Surrogate-model predictions

4H-silicon carbide, Ge incorporated on the C sublattice next to Cu incorporated on the C sublattice (Ge_C–Cu_C)
functional: ML-estimated HSE06
binding energy (positive if they attract) (Cu_C(0) + Ge_C(0) → Cu_C–Ge_C(0)): 0.37 eV

monoclinic hafnium oxide [P21/c, no. 14], interstitial F atom next to an interstitial Be atom (F_i–Be_i)
functional: estimated HSE06
binding energy (positive if they attract) (Fermi level at the conduction band's bottom): 0 eV

wurtzite gallium nitride [P63mc, no. 186], missing Ga atom next to Sr incorporated on the Ga sublattice (v_Ga–Sr_Ga)
functional: surrogate HSE06
binding energy (positive if they attract) (between neutral defects): 2.37 eV

corundum alumina [R-3c, no. 167], Al-vacancy-assisted migration of Al-site Na, 5- charge state
functional: estimated r2SCAN
migration barrier: 2.46 eV